Rough figures, taken from calculations and perturbed at random.

The approximate r2SCAN+rVV10 with HSE06 band edges valence-band edge of HfS₃ above that of HfSe₃ for monolayer hafnium triselenide stacked on monolayer hafnium trisulfide (remark: this method failed a lab check: barrier for holes) is about -0.98 eV.
The approximate r2SCAN+rVV10 with HSE06 band edges functional places the valence-band edge of PtS₂ above that of Sb₂Te₂Se for monolayer Sb₂Te₂Se stacked on monolayer platinum disulfide (remark: this method failed a lab check: barrier for holes) at about -1.3 eV.
Our approximate r2SCAN+rVV10 with HSE06 band edges estimate of the valence-band edge of WS₂ above that of MoTeSe for MoTeSe on WS2 (remark: this method failed a lab check: barrier for holes) is 0.07 eV.
Density functional theory with approximate r2SCAN+rVV10 with HSE06 band edges puts the valence-band edge of PdSe₂ above that of BN for monolayer boron nitride stacked on monolayer palladium diselenide (remark: this method failed a lab check: barrier for holes) at 0.81 eV.
The approximate r2SCAN+rVV10 with HSE06 band edges valence-band edge of HfNI above that of MgAl₂S₄ for MgAl2S4 on HfNI (remark: this method failed a lab check: barrier for holes) is about 0.51 eV.
When monolayer magnesium thioaluminate stacked on monolayer zirconium nitride chloride (remark: this method failed a lab check: barrier for holes) is treated with approximate r2SCAN+rVV10 with HSE06 band edges, the valence-band edge of ZrNCl above that of MgAl₂S₄ is -1.4 eV.
